ML-r²SCAN predicts that Al3Te2Pd2Rh2 in P-3m1, No. 164 has an ωp of 3.93 eV.